Neural-network predictions for known or invented materials:

| formula | functional | remark | unrelaxed W<sub>sep</sub> [J/m²] |
|---|---|---|---|
| RuV on amorphous HfSiO4 | ML-r2SCAN | a learned potential made the glass | 1.71 |
| crystalline Ir<sub>3</sub>Ru/a-HfSiO<sub>4</sub> interface, with 4.5 interfacial O atoms per nm² | ML-r2SCAN | a learned potential made the glass | 0.91 |